crystal & functional & remark & Schottky barrier Φ$_{p}$ [eV] \\
\hline
hexagonal NbAu$_{2}$ (10-10) on a tetragonal Ba$_{4}$Sb$_{2}$O (001) substrate & ML-r2SCAN+rVV10 with HSE06 band edges & this method failed a lab check & 0.89 \\
B2 TbZn (100) on a hexagonal Li$_{3}$P (0001) substrate & ML-r2SCAN+rVV10 with HSE06 band edges & this method failed a lab check; 4f levels left out & 1.43 \\
L12 VRh$_{3}$ (100) on a layered LiNbO$_{2}$ (0001) substrate & ML-r2SCAN+rVV10 with HSE06 band edges & this method failed a lab check & 0.25 \\
fcc Ni (100) on a cubic BaS (100) substrate & ML-r2SCAN+rVV10 with HSE06 band edges & this method failed a lab check & 2.61 \\
Pm-3m ScPt(110) on Pnnm InS(100) & ML-r2SCAN+rVV10 with HSE06 band edges & this method failed a lab check & 1.81 \\
tetragonal WSi$_{2}$ (101) on a trirutile-type Bi$_{2}$MgO$_{6}$ (101) substrate & ML-r2SCAN+rVV10 with HSE06 band edges & this method failed a lab check & 1.97 \\
Pm-3n V3Si(111) on I4/mmm BaO2(001), fit 2 & ML-r2SCAN+rVV10 with HSE06 band edges & this method failed a lab check & 1.85 \\
Fd-3m TiW(111) [bcc (111)] on I-42d CuAlSe2(103) & ML-r2SCAN+rVV10 with HSE06 band edges & this method failed a lab check & 1.32 \\
tetragonal Ti$_{5}$Te$_{4}$ (110) on a cubic PbSe (100) substrate & ML-r2SCAN+rVV10 with HSE06 band edges & this method failed a lab check & 0.69 \\
orthorhombic Ni$_{3}$B (011) on a cubic LiBr (100) substrate & ML-r2SCAN+rVV10 with HSE06 band edges & this method failed a lab check & 3.22 \\
fcc Cu (110) on a trigonal BaMg$_{2}$Sb$_{2}$ (10-11) substrate & ML-r2SCAN+rVV10 with HSE06 band edges & this method failed a lab check & 0.82 \\
3C-Ag (110) on a cubic SrN$_{2}$O$_{6}$ (100) substrate & ML-r2SCAN+rVV10 with HSE06 band edges & this method failed a lab check & 5.20 \\